Estimates for ideal, clean interfaces

compound, theory, work of separation per unit area [J m-2]
Fm-3m VN(100) on I4/mmm TiAl3(112), surrogate r²SCAN+rVV10, 1.92
Cmcm HfSi2(010) on Pm-3m TmAu(100), surrogate r²SCAN+rVV10, 3.72